Machine-learning estimates, not calculations

- 4H-carborundum (P63mc), complex formed by a substitutional P impurity at the Si site and a Co interstitial defect: ML-HSE06 (remark: shallow levels aren't counted) (+1/+2) charge transition level above the VBM 1.8 eV
- cubic diamond (carbon), complex formed by a substitutional As dopant and a Ni interstitial defect: surrogate HSE06 (remark: shallow levels aren't counted) (+1/+2) charge transition level above the VBM 0.82 eV